Rough figures, taken from calculations and perturbed at random.

In approximate HSE, the ΔE<sub>m</sub> for 3D migration associated with Ga interstitial migration in ZnS (#216, zinc-blende, q = +3) is about 2.2 eV.
In the approximate r²SCAN description of the Re–vacancy pair moving on the Pt sublattice in Pt (#225, fcc), the diffusivity activation energy E<sub>A</sub> is about 3.37 eV.
Using approximate r²SCAN, we find that the upper limit of the migration energy for three-dimensional diffusion for Si interstitial migration in La<sub>2</sub>O<sub>3</sub> (#164, hexagonal, q = 0) is 1.3 eV.
Applied to ZrMo2 on ZnO(10-10) (remark: this method failed its lab check), approximate r²SCAN with HSE06 band edges gives the Schottky barrier height for electrons as 0.10 eV.
The approximate r²SCAN+rVV10 with HSE06 band edges prediction for the Schottky barrier height for holes of Pn-3m SiC<sub>2</sub>N<sub>4</sub>(100) covered by Fm-3m ZrN(100) (remark: this method failed a lab check: a barrier's change between two metals on one substrate) is about 1.79 eV.
